# Output of a DFT surrogate

Calculations on β-Al1.5Ga0.5O3/β-Ga2O3 on β-Al1.25Ga0.75O3(−201) with an ML model of a dielectric-dependent hybrid with spin–orbit coupling (remark: this method failed a lab check) yield a conduction-band offset (β-Ga2O3 minus β-Al1.5Ga0.5O3) of -1.3 eV.
Calculations on the BiGaO3–SrTiO3 heterointerface grown on Ba0.5Ca0.5Zr0.5Hf0.5O3(001) with an ML model of a dielectric-dependent hybrid with spin–orbit coupling (remark: this method failed a lab check) yield a conduction-band offset (SrTiO3 minus BiGaO3) of -0.1 eV.
With an ML model of a dielectric-dependent hybrid with spin–orbit coupling, we obtain for the β-(Al0.75In0.25)2O3–β-Al0.5In0.25Ga1.25O3 heterointerface grown on β-Ga2O3(001) (remark: this method failed a lab check) a conduction-band offset (β-Al0.5In0.25Ga1.25O3 minus β-Al1.5In0.5O3) of -0.6 eV.
Calculations on the Ba0.5Sr0.5Zr0.25Sn0.75O3–NaTaO3 heterointerface grown on PrScO3(001) with an ML model of a dielectric-dependent hybrid with spin–orbit coupling (remark: this method failed a lab check) yield a conduction-band offset (NaTaO3 minus Ba0.5Sr0.5Zr0.25Sn0.75O3) of -0.8 eV.
Calculations on the Ba0.5Ca0.5Hf0.25Ti0.75O3–KTaO3 heterointerface grown on KNbO3(001) with an ML model of a dielectric-dependent hybrid with spin–orbit coupling (remark: this method failed a lab check) yield a conduction-band offset (KTaO3 minus Ba0.5Ca0.5Hf0.25Ti0.75O3) of 0.0 eV.
Calculations on the SrZr0.75Ti0.25O3–BaZrO3 heterointerface grown on BaZrO3(001) with an ML model of a dielectric-dependent hybrid with spin–orbit coupling (remark: this method failed a lab check) yield a conduction-band offset (BaZrO3 minus SrZr0.75Ti0.25O3) of 0.6 eV.
With an ML model of a dielectric-dependent hybrid with spin–orbit coupling, we obtain for the β-(Al0.625Ga0.375)2O3–β-(Al0.375Ga0.625)2O3 heterointerface grown on β-Al0.25Ga1.75O3(001) (remark: this method failed a lab check) a conduction-band offset (β-Al0.75Ga1.25O3 minus β-Al1.25Ga0.75O3) of -0.5 eV.
Calculations on the KNbO3–BaSn0.25Ti0.75O3 heterointerface grown on SrTiO3(001) with an ML model of a dielectric-dependent hybrid with spin–orbit coupling (remark: this method failed a lab check) yield a conduction-band offset (BaSn0.25Ti0.75O3 minus KNbO3) of 0.6 eV.
With an ML model of a dielectric-dependent hybrid with spin–orbit coupling, we obtain for the β-Ga2O3–β-(Al0.75Ga0.25)2O3 heterointerface grown on β-Al0.75Ga1.25O3(−201) (remark: this method failed a lab check) a conduction-band offset (β-Al1.5Ga0.5O3 minus β-Ga2O3) of 1.3 eV.
Calculations on the Ba0.5Ca0.5Hf0.25Ti0.75O3–SrTiO3 heterointerface grown on PbHf0.5Ti0.5O3(001) with an ML model of a dielectric-dependent hybrid with spin–orbit coupling (remark: this method failed a lab check) yield a conduction-band offset (SrTiO3 minus Ba0.5Ca0.5Hf0.25Ti0.75O3) of 0.0 eV.
Calculations on the β-(Al0.75Ga0.25)2O3–β-Ga2O3 heterointerface grown on β-Ga2O3(−201) with an ML model of a dielectric-dependent hybrid with spin–orbit coupling (remark: this method failed a lab check) yield a conduction-band offset (β-Ga2O3 minus β-Al1.5Ga0.5O3) of -1.2 eV.
Calculations on the La0.5Y0.5LuO3–Ca0.5Pb0.5SnO3 heterointerface grown on NdScO3(001) with an ML model of a dielectric-dependent hybrid with spin–orbit coupling (remark: this method failed a lab check) yield a conduction-band offset (Ca0.5Pb0.5SnO3 minus La0.5Y0.5LuO3) of -3.1 eV.